Estimates for ideal, clean interfaces

formula & theory & remark & interfacial work of separation [J m⁻²] \\
\hline
Pnma BaCO3(001) on F-43m SiC(111)B & estimated r2SCAN+rVV10 & - & 1.4 \\
MoSi$_2$(110) (I4/mmm) on Nb$_2$AlC(0001) (P6$_3$/mmc) & estimated r2SCAN+rVV10 & - & 5 \\
MoP$_2$(010) (Cmc2$_1$) on HfSe$_2$(0001) (P-3m1) & estimated r2SCAN+rVV10 & this method failed a lab check: work of separation & 0.3 \\
CuPd(110) on B-ended Ta2B(001) (CuAl2 structure) & estimated r2SCAN+rVV10 & this method has passed no lab check, and failed one on pairs that react & 4 \\
P6/mmm YB2(11-20) on F-43m CdS(100) & estimated r2SCAN+rVV10 & this method failed a lab check: work of separation & 1.9 \\
VTc(110) (Pm-3m) on ZnSnAs$_2$(110) (I-42d) & estimated r2SCAN+rVV10 & this method failed a lab check: work of separation & 2.8 \\
P-6m2 WN(10-10) on Pmmm KAuO2(011) & estimated r2SCAN+rVV10 & this method failed a lab check: work of separation & 1 \\
WSi$_2$(110) (I4/mmm) on Ac(100) (Fm-3m) & estimated r2SCAN+rVV10 & - & 2.7 \\